At the ML-DFT-HSE06 level, orthorhombic NbNiTeSe (space group Pmna) shows a predicted band gap of 0.00 eV.
At the ML-DFT-r2SCAN level, paired Ni-on-Os and Os-on-Ni antisites in tetragonal nickel osmium oxide (NiOs2O6) (space group P4_2/mnm) (charge: 0) shows an energy to exchange two nearby atoms of 1.37 eV.
At the ML-DFT-r2SCAN level, monoclinic Cu2B2TeS3 (space group C2) shows an electronic permittivity by r2SCAN of 8.9.
According to ML-DFT-r2SCAN, the cubic intermetallic Nb3Co(2 1 0) surface (space group Fm-3m) has a surface energy of 2.60 J/m2.
At the ML-DFT-r2SCAN level, the orthorhombic intermetallic Ba5Sr5Bi6(0 1 1) surface (space group Amm2) shows a work function of 2.53 eV.
According to ML-DFT-r2SCAN, amorphous Ta34Ti34Nb20Hf12 oxide (remark: a learned potential made the glass) has a static dielectric constant of 22.5.
At the ML-r2SCAN+rVV10 level, cubic BeS(110) covered by tetragonal ZrO2(100) (remark: this method failed a lab check) shows a work of separation of 1.55 J/m².
At the ML-HSE06+SOC level, the InxGa1−xP (x = 0.3125)/Al0.5Ga0.5As0.75Sb0.25 interface, pseudomorphic on GaAs(001) (remark: this method failed a lab check) shows a hole barrier from the first layer into the second of -0.58 eV.